In place of calculations or measurements, all entries below give a machine-learned model's estimate of what the named method would yield. Some random noise has been added.

Within the ML-estimated r2SCAN approximation, the interfacial segregation energy (energy at the preferred interface site, taking the semiconductor interior as zero) for a substitutional As atom in the interfacial region of TaV2/Si(110) (remark: an idealized interface) takes the value -1.0 eV.
Applied to an interstitial Nb atom sitting between the Pt7Cu film and the Si(110) surface (remark: an idealized interface), ML-estimated r2SCAN gives the bulk-to-interface segregation energy as -2.1 eV.
What does ML-estimated r2SCAN give for the segregation energy (final minus initial energy as the dopant leaves the semiconductor interior for the best interface site) of As at a site normally held by Ge at the interface of Ge(110) with an overlayer of HfGe (remark: an idealized interface)? about -1.23 eV.
For the segregation energy (best interface site versus semiconductor bulk, negative values favour pile-up) for substitutional P on the Si site sitting between the Ti film and the Si(001) surface (remark: an idealized interface), the ML-estimated r2SCAN value is -1.1 eV.
Note on Cr at an interstitial site at the plane of contact between Au and Si(110) (remark: an idealized interface): dopant segregation energy with ML-estimated r2SCAN is -1.12 eV.
The entry for interstitial Li placed at the Lu3Si5 (AlB2 type with ordered vacancies)-on-Ge(001) interface (remark: an idealized interface) records the ML-estimated r2SCAN solute segregation energy (energy with the dopant at its preferred interface site less that with it in the semiconductor) as -0.61 eV.
The ML-estimated r2SCAN interfacial segregation energy (energy at the preferred interface site, taking the semiconductor interior as zero) for one S atom in an interstitial position at the interface that Si(110) forms with V (bcc) (remark: an idealized interface) is -1.7 eV.
Density functional theory with ML-estimated r2SCAN puts the dopant segregation energy (best interface site relative to the semiconductor interior, negative if the interface is preferred) for an interstitial S atom where Gd meets Si(001) (remark: an idealized interface) at -6.0 eV.
Method: ML-estimated r2SCAN; property: dopant segregation energy (best interface site relative to the semiconductor interior, negative if the interface is preferred); structure: the Zr_i defect at the PdSn4/Si(110) interface (remark: an idealized interface); value: -2.83 eV.
The interface segregation energy (referenced to the dopant inside the semiconductor, negative if the best interface site attracts it) obtained with ML-estimated r2SCAN for substitutional Te in the interfacial region of PdSi/Si(110) (remark: an idealized interface) is about -1.9 eV.
We consider an interface between Sr and Si(001) containing a substitutional Ga atom (remark: an idealized interface), for which the ML-estimated r2SCAN segregation energy (negative when the best interface site is more stable than a site inside the semiconductor) is -1.2 eV.
The value we adopt for the ML-estimated r2SCAN interfacial segregation energy (energy at the preferred interface site, taking the semiconductor interior as zero) of the S interstitial located at the SiGe(110)/Zr2Si boundary (remark: an idealized interface) is about -2.8 eV.
The value we adopt for the ML-estimated r2SCAN interface segregation energy of Li at an interstitial site at the plane of contact between NbGe2 (CrSi2 type) and Si(001) (remark: an idealized interface) is about -0.7 eV.
When the NbPtSi/Si(001) heterointerface hosting an interstitial O atom (remark: an idealized interface) is treated with ML-estimated r2SCAN, the dopant segregation energy (best interface site relative to the semiconductor interior, negative if the interface is preferred) is -0.64 eV.
The segregation energy (dopant energy at the best interface site minus that inside the semiconductor) for an interface between amorphous Lu0.8Ti0.2O1.6 and Si(001) containing Fe at an interstitial site (remark: an idealized interface; a learned potential made the glass), according to ML-estimated r2SCAN, is -0.09 eV.
Our ML-estimated r2SCAN estimate of the segregation energy (negative when the best interface site is more stable than a site inside the semiconductor) for the P_Si substitutional defect at the Si(001) face beneath a layer of amorphous B0.9Hf0.1O1.55 (remark: an idealized interface; a learned potential made the glass) is about -0.8 eV.
ML-estimated r2SCAN | a substitutional Sn atom at the interface of Si(111) with an overlayer of LaGe (remark: an idealized interface) | interfacial segregation energy | -0.3 eV
